amorphous As19P15Te46S20 (at.%)
functional: ML-r²SCAN with HSE06's shift
remark: a learned potential made the glass; this method failed a lab check
estimated E_Tauc: 0.80 eV

amorphous (ZrO2)0.63(HfO2)0.16(TiO2)0.11(SiO2)0.1
functional: ML-r²SCAN with HSE06's shift
remark: a learned potential made the glass; this method failed a lab check
estimated E_Tauc: 4.55 eV

amorphous Mg5Te65Se30
functional: ML-r²SCAN with HSE06's shift
remark: a learned potential made the glass; this method failed a lab check
estimated E_Tauc: 0.64 eV

amorphous Ge24As11Se65 (at.%)
functional: ML-r²SCAN with HSE06's shift
remark: a learned potential made the glass; this method failed a lab check
estimated E_Tauc: 1.67 eV

amorphous (ZrO2)0.73(PbO)0.16(TiO2)0.11
functional: ML-r²SCAN with HSE06's shift
remark: a learned potential made the glass; this method failed a lab check
estimated E_Tauc: 4.05 eV

amorphous Si59Al41 oxynitride with 40% N
functional: ML-r²SCAN with HSE06's shift
remark: a learned potential made the glass; this method failed a lab check
estimated E_Tauc: 5.28 eV

amorphous Ta77Zr13Al10 oxide
functional: ML-r²SCAN with HSE06's shift
remark: a learned potential made the glass; this method failed a lab check
estimated E_Tauc: 4.73 eV

amorphous Ga7Ge23Te27Se43 (at.%)
functional: ML-r²SCAN with HSE06's shift
remark: a learned potential made the glass; this method failed a lab check
estimated E_Tauc: 1.00 eV